Predictions of a model fitted to DFT (not first-principles results)

* hexagonal hafnium (10$\bar{1}$1)/rhombohedral copper aluminum oxide (01$\bar{1}$2) interface: ML-r2SCAN+rVV10 (remark: this method failed a lab check) work of separation 2.5 J/m2
* trigonal SrMg$_2$As$_2$ (0001)/NaCl-type potassium iodide (110) interface, fit 2: ML-r2SCAN+rVV10 (remark: this method failed a lab check) work of separation 0.4 J/m2
* rhombohedral nickel subsulfide (10$\bar{1}$1)/hexagonal ruthenium (0001) interface: ML-r2SCAN+rVV10 (remark: this method failed a lab check) work of separation 2.9 J/m2
* face-centered cubic platinum (111)/tetragonal silver pertechnetate (001) interface: ML-r2SCAN+rVV10 (remark: this method failed a lab check) work of separation 1.1 J/m2
* Fm-3m Pd(100) on R-3m RbLaO2(10-14): ML-r2SCAN+rVV10 (remark: this method failed a lab check) work of separation 1.2 J/m2
* orthorhombic SrGa$_2$Te$_4$ (010)/trigonal BaMg$_2$As$_2$ (0001) interface: ML-r2SCAN+rVV10 (remark: this method failed a lab check) work of separation 0.6 J/m2
* P3121 Se(10-10) on I41md TaAs(001), fit 3: ML-r2SCAN+rVV10 (remark: this method failed a lab check) work of separation 3.9 J/m2
* F-43m Li2AgSb(110) on F-43m ZnSe(110): ML-r2SCAN+rVV10 (remark: this method failed a lab check) work of separation 0.6 J/m2
* hexagonal tungsten diselenide (0001)/trigonal CaMg$_2$As$_2$ (10$\bar{1}$1) interface: ML-r2SCAN+rVV10 (remark: this method failed a lab check) work of separation 0.4 J/m2
* RbLaS₂(0001) with a hexagonal C(0001) overlayer: ML-r2SCAN+rVV10 (remark: this method failed a lab check) work of separation 0.2 J/m2
* tetragonal CuMnAs (100)/cubic hafnium disulfide (111) interface: ML-r2SCAN+rVV10 (remark: this method failed a lab check) work of separation 1.0 J/m2
* L12 trinickel silicide (100)/orthorhombic calcium hydride (001) interface: ML-r2SCAN+rVV10 (remark: this method failed a lab check) work of separation 2.3 J/m2
* orthorhombic Ir$_3$Si$_4$ (100)/trigonal GST (0001) interface: ML-r2SCAN+rVV10 (remark: this method failed a lab check) work of separation 1.0 J/m2
* cubic LaPt$_2$ (110)/tetragonal tin dioxide (110) interface: ML-r2SCAN+rVV10 (remark: this method failed a lab check) work of separation 2.4 J/m2
* orthorhombic nickel monosilicide (001)/CsCl-type YAg (111) interface: ML-r2SCAN+rVV10 (remark: this method failed a lab check) work of separation 3.3 J/m2
* R-3c Zr3O(0001) on Fm-3m CrN(100): ML-r2SCAN+rVV10 (remark: this method failed a lab check) work of separation 3.8 J/m2
* Pbcn Mo2C(010) on Fm-3m BaTe(100): ML-r2SCAN+rVV10 (remark: this method failed a lab check) work of separation 1.4 J/m2
* tetragonal tin (110)/cubic magnesium stannide (111) interface: ML-r2SCAN+rVV10 (remark: this method failed a lab check) work of separation 0.9 J/m2
* cubic Cu$_3$Au (100)/hexagonal tungsten diselenide (0001) interface: ML-r2SCAN+rVV10 (remark: this method failed a lab check) work of separation 0.9 J/m2
* bixbyite gadolinium oxide (110)/orthorhombic zinc silicon nitride (120) interface: ML-r2SCAN+rVV10 (remark: this method failed a lab check) work of separation 2.3 J/m2
* tetragonal copper dialuminide (211)/cubic boron arsenide (100) interface: ML-r2SCAN+rVV10 (remark: this method failed a lab check) work of separation 2.1 J/m2
* fcc copper (111)/cubic barium oxide (100) interface: ML-r2SCAN+rVV10 (remark: this method failed a lab check) work of separation 0.8 J/m2
* P42/mnm TaO2(110) on Pnma TiSi(110): ML-r2SCAN+rVV10 (remark: this method failed a lab check) work of separation 1.7 J/m2
* orthorhombic molybdenum trioxide (100)/monoclinic gallium oxide (100) interface: ML-r2SCAN+rVV10 (remark: this method failed a lab check) work of separation 0.3 J/m2